K2O3Te (P-3), substitutional N on the O site (N_O), growth conditions giving the lowest defect formation energy
functional: ML-r²SCAN with HSE06 band edges
remark: further charges may be stable
defect formation energy at the valence band maximum (q = +2): 1.4 eV

B2NO7TlZn2 (C2/c)
functional: ML-HSEsol
net spin moment: 0.00 μ_B/atom

Ba2GePa (Fm-3m)
functional: ML-r2SCAN
bulk modulus (K): 33 GPa

AgBi2S3F (P21/m)
functional: ML-r²SCAN+rVV10
vibrational contribution to the free energy at 50 K: 26 meV per atom